Machine-learning estimates, not calculations

Ge_Sn-Ca_Sn in rutile SnO2 [P4_2/mnm] was studied in estimated HSE06 hybrid DFT (remark: shallow levels aren't counted), where its transition level above valence band (+1/0) equals 0.51 eV.
Within surrogate HSE06 hybrid DFT, Y_Zr-As_O in HfZrO4 [Pc] (chemically ordered alloy) (remark: shallow levels aren't counted) is found to have a transition level above valence band (+6/+4) of 1.22 eV.
Within ML-predicted HSE06 hybrid DFT, N_i-Ba_Hf in baddeleyite-type HfO2 (remark: shallow levels aren't counted) is found to have a transition level above valence band (+1/0) of 1.65 eV.
Ni_i-Lu_Ga in monoclinic Ga2O3 was studied in surrogate HSE06 hybrid DFT (remark: shallow levels aren't counted), where its transition level above valence band (+2/+1) equals 2.47 eV.
Within estimated HSE06 hybrid DFT, Cu on In's site next to Zn on In's site in bixbyite In2O3 [Ia-3] (remark: shallow levels aren't counted) is found to have a transition level above valence band (0/-1) of 1.22 eV.
Within surrogate HSE06 hybrid DFT, C_i-O_C in diamond (C) (remark: shallow levels aren't counted) is found to have a transition level above valence band (0/-1) of 3.72 eV.
V_As-Na_Ga in zinc blende GaAs was studied in estimated HSE06 hybrid DFT (remark: shallow levels aren't counted), where its transition level above valence band (+1/-1) equals 0.47 eV.
Within estimated HSE06 hybrid DFT, Ag on Si's site next to Pd on Si's site in diamond cubic Si [Fd-3m] (remark: shallow levels aren't counted) is found to have a transition level above valence band (0/-1) of 0.62 eV.